Cs2Cd2Te2S (C2/m) / ML-r²SCAN+rVV10 / cohesive energy: 2.75 eV/atom